Values estimated by a neural network for known or invented materials (not simulated directly):

formula & space group & theory & result \\
\hline
monoclinic La₄SrIn₂ & C2/m & ML-DFT-r2SCAN & vt 1.61 km s⁻¹ \\
orthorhombic BaRu₅Zn₃ & Cmcm & ML-DFT-r2SCAN & mean atomic volume 17.5 A^3/atom \\
R-3m BaGeF6(11-20) on R-3c AlF3(10-14), fit 2 & - & ML-r2SCAN+rVV10 & shortest distance across the interface 1.85 angstrom \\
orthorhombic Hf₁₆ZnPd₈Rh₇ & Cmcm & ML-DFT-r2SCAN & ε2^inter(3 eV) 9.6 \\